These calculated values have been blurred a little, so none is exact.

The approximate hybrid DFT (HSE06) value of the binding energy of the complex (isolated defects minus complex) for neutral pair from neutral constituents for Te_{Sb}-V_{Ga} in zinc blende GaSb (F4̄3m) is 1.47 eV.
The predicted binding energy of the complex (isolated defects minus complex) for neutral pair from neutral constituents for Li_{Zn}-Liᵢ in zincite (OZn) (remark: a level of Li_Zn(0) may be missing; Li_Zn probably holds its hole too weakly here), using approximate hybrid DFT (HSE06), is 3.18 eV.
Based on approximate hybrid DFT (HSE06), the binding energy of the complex (isolated defects minus complex) for neutral pair from neutral constituents for Ti on Zr's site next to interstitial F in monoclinic ZrO2 (P21/c) (remark: the host may rearrange around Ti_Zr–F_i(0); Ti_Zr–F_i can rearrange into a lower defect; the host may rearrange around F_i(0); F_i can rearrange into a lower defect) is estimated at about 0.52 eV.
For a system consisting of Ca_{Ga}-Sn_{Ga} in monoclinic Ga₂O₃, the approximate hybrid DFT (HSE06) binding energy of the complex (isolated defects minus complex) for neutral pair from neutral constituents is about 4.07 eV.
This section concerns Sc_{Hf}-Hᵢ in HfO₄Zr (Pc, ordered alloy structure), whose binding energy of the complex (isolated defects minus complex) for neutral pair from neutral constituents in approximate hybrid DFT (HSE06) is about 4.78 eV.
We report the approximate hybrid DFT (HSE06) binding energy of the complex (isolated defects minus complex) for neutral pair from neutral constituents for Ga on Sn's site next to Na on Sn's site in alpha-SnO (P4/nmm) as 0.25 eV.
The approximate hybrid DFT (HSE06) result for the binding energy of the complex (isolated defects minus complex) for neutral pair from neutral constituents of Al_{B}-N_{B} in h-BN is 0.72 eV.
